formula  space group  method  bulk modulus B0 [GPa]
AgIn3LiSrBr9  Cm, no. 8  ML-r2SCAN+rVV10  17.4
VPu2K2CsO9  I4, no. 79  ML-r2SCAN+U  86
AuIrGa2  P4/mmm, no. 123  ML-r2SCAN  166
barium thioaluminate (BaAl2S4)  Cccm, no. 66  ML-r2SCAN+rVV10  37.8